Properties predicted by machine learning for real and hypothetical materials.

MgPd2Hf2 (I4/mmm, tetragonal), (101) face
functional: ML-r2SCAN
electron work function: 3.8 eV

La3YO6 (R-3, rhombohedral), Mg-on-La substitution
functional: ML-r²SCAN with HSE06 band edges
remark: further charges may be stable
trap level E_t − E_v (0/1−): 1.2 eV

RuSnS3 (Pnma, orthorhombic), vanadium-on-Ru substitution
functional: ML-HSE06
remark: further charges may be stable
trap level E_t − E_v (0/1−): 0.5 eV

CuBe2GaS4 (I-4, tetragonal), N-on-S substitution
functional: ML-r²SCAN with HSE06 band edges
remark: further charges may be stable
trap level E_t − E_v (0/1−): 0.7 eV

ZrSiSb2 (Pmm2, orthorhombic)
functional: ML-HSE06
predicted energy band gap: 0.0 eV

Sr3ZrTi3ZnO12 (Pc, monoclinic), O vacancy migration, ion charge: -2, path: the easiest
functional: ML-HSE06 on a learned potential's paths
migration barrier E_m: 0.6 eV

ZnAlAsS (R3m, rhombohedral), N-on-S substitution
functional: ML-HSE06
remark: further charges may be stable
trap level E_t − E_v (0/1−): 0.0 eV

SrZnSn2As4 (I-4)
functional: ML-r²SCAN+rVV10
lattice contribution to the thermal conductivity at 300 K (directional average, single isotope per element, r2SCAN + BTE): 1.0 W m⁻¹ K⁻¹